ML estimates for real and hypothetical materials (not simulated directly)

Within ML-r2SCAN meta-GGA, the (110) face of IrCu₄Zn₅ [P4/mmm, No. 123] is found to have a specific surface energy of 1.42 J m-2.
The (310) face of Ga₄SiSe₄ [I4̄, No. 82] was studied in ML-r2SCAN meta-GGA, where its specific surface energy equals 0.59 J m-2.
Within ML-r²SCAN+rVV10, the (112̄0) face of PbAl₂Sb₂O₇ [R32, No. 155] is found to have a specific surface energy of 0.91 J m-2.
Within ML-DFT (PBEsol), the (100) face of HfIr₄W₃N₄ [P4/m, No. 83] is found to have a specific surface energy of 2.33 J m-2.